Rough figures, taken from calculations and perturbed at random

1. o-HfO₂ in Pca2₁, No. 29, Sc_Hf-Zr_Hf pair: approximate HSE06 binding energy (positive if they attract) (between neutral defects) -0.02 eV